Estimates, from a fitted model

Columns: ML-estimated energy gap [eV]; ML-estimated heat conductivity [W/m·K]
AgYS2: 2.6, 1.2
CsGdAg2GeSe5: 1.8, 0.39
Ge0.91Sn0.09: 0.49, 7.0
Ag1.97Na0.03CdI4: 3.0, 0.32
Ca3Pr3B5O15: 5.9, 2.6
gold triiodide (AuI3): 1.0, 0.71
Ba3AlTe4Cl: 2.6, 0.62
Sr3In2N4: 1.5, 3.7